Surrogate-model predictions for known or invented materials:

Ca5SeS4 [I41/acd]
functional: ML-r²SCAN+rVV10
mean electron mass: 0.43 m_e

Mn2AsTe [Pna21], (201) surface
functional: an ML model of the study of adsorption in HSE06 (starting from r²SCAN's structures)
adsorption energy of C by HSE06: 3.85 eV